| Compound | Theory | Remark | Young's modulus [GPa] |
|---|---|---|---|
| B-Zr-P glass (37 at.% Zr and 17 at.% P, balance B) | ML-r2SCAN | a learned potential made the glass; the modulus is about 15% above a fully relaxed glass's | 186 |
| N-P-Si-Al glass (21 at.% P, 9 at.% Si and 9 at.% Al, balance N) | ML-r2SCAN | a learned potential made the glass; the modulus is about 15% above a fully relaxed glass's | 216 |